Machine-learning estimates, not calculations

## TiO2, Au interstitial in the -1 charge state, anatase
ML-r2SCAN results
energy barrier for diffusion (excluding formation): 1.06 eV

## silicon, Fe_Si–V_Si complex with charge -2
ML-predicted r2SCAN results
diffusion barrier: 1.57 eV

## litharge-type SnO, Ta atom at an interstitial site with charge +1
ML-predicted HSE06 results
migration enthalpy: 1.04 eV

## SiC [P63mc], vacancy-mediated Mo_Si (V_Si partner) in the -2 charge state, 4H
surrogate r2SCAN results
activation energy for migration: 3.86 eV

## CdTe, In_int^+3, zinc-blende
ML-predicted r2SCAN results
long-range migration barrier: 1.01 eV

## BeO [P63mc], Ti migration by the interstitial mechanism, wurtzite, charge +2
ML-estimated r2SCAN results
energy barrier for diffusion (excluding formation): 1.28 eV

## ZnTe [F-43m], Ga(i)(+1), zinc-blende
estimated HSE06 results
migration barrier: 0.83 eV

## AlAs, +1 state of Ga(i), zinc-blende
estimated r2SCAN results
kinetic barrier to long-range diffusion: 1.2 eV

## ZrSiO4 [I41/amd], N migration by the vacancy mechanism, zircon-type, on O's site, paired with a vacancy of O, charge 0
ML-HSE06 results
kinetic barrier to long-range diffusion: 3.33 eV

## Y3Al5O12 [Ia-3d], vanadium migration by the interstitial mechanism, garnet, charge +5
estimated r²SCAN results
migration barrier: 1.51 eV

## GaSb, Si_Ga bound to a nearest-neighbour Ga vacancy [-2], zinc-blende
surrogate HSE06 results
activation energy for migration: 1.95 eV

## C [Fd-3m], migration of interstitial Ag, diamond-cubic, charge +2
ML-predicted r2SCAN results
rate-limiting migration barrier: 2.15 eV

## rhombohedral YOF, -1 state of interstitially diffusing Au
ML-estimated r2SCAN results
diffusion barrier: 1.54 eV

## HfSiO4 [I41/amd], migration of interstitial Pd, zircon-type, charge +1
ML-predicted HSE06 results
diffusion barrier: 0.5 eV

## quartz-type GeO2, C on the O site paired with a O vacancy in charge state -2
surrogate r2SCAN results
diffusion barrier: 3.39 eV

## Ge [Fd-3m], Cd on Ge moving with a neighbouring V_Ge in charge state +2, diamond-cubic
estimated r2SCAN results
hopping barrier for long-range diffusion: 0.92 eV